Surrogate-model predictions for possibly hypothetical materials

At the ML-DFT-HSE06 level, NaMg₃O₆ (C2/m, #12) shows a predicted band gap of 3.77 eV.
At the ML-DFT-HSE06 level, K₄CeIn₃S₈ (R3̄m, #166) shows a predicted band gap of 1.97 eV.
At the ML-DFT-HSE06 level, C₁₅H₁₃KN₂OS₂ (P1̄, #2) shows a predicted band gap of 3.25 eV.
At the ML-DFT-HSE06 level, LiCdUCl₆ (P312, #149) shows a predicted band gap of 2.70 eV.
At the ML-DFT-HSE06 level, Ba6SrGe2Pb3S12 (P-1) shows a predicted band gap of 2.56 eV.
According to ML-DFT-HSE06, CaGeAs (Cmcm, #63) has a predicted band gap of 0.00 eV.
According to ML-DFT-HSE06, ZrCaP (P4/nmm, #129) has a predicted band gap of 0.00 eV.
At the ML-DFT-HSE06 level, K₃Rb₁₀ScGeTe₁₅ (P2, #3) shows a predicted band gap of 1.38 eV.
According to ML-DFT-HSE06, Ca₄SnGe₂P₃ (R3m, #160) has a predicted band gap of 0.00 eV.
At the ML-DFT-HSE06 level, Mg₂Ga₂Se₄S (P3̄m1, #164) shows a predicted band gap of 1.48 eV.
At the ML-DFT-HSE06 level, CsSb₂F₇ (C2/c, #15) shows a predicted band gap of 5.77 eV.
According to ML-DFT-HSE06, AcSF (I4/mmm, #139) has a predicted band gap of 3.04 eV.
According to ML-DFT-HSE06, SrNi₄GeP₂ (P4/mmm, #123) has a predicted band gap of 0.00 eV.
According to ML-DFT-HSE06, C11H11FN2O (P21) has a predicted band gap of 4.37 eV.
According to ML-G0W0 with spin-orbit coupling, Bi₈Nb₇VO₂₄(O₂)₄ (R3, #146) has a predicted band gap of 3.78 eV.
According to ML-DFT-HSE06, Ta₂Tc₃Ge₂ (R3m, #160) has a predicted band gap of 0.00 eV.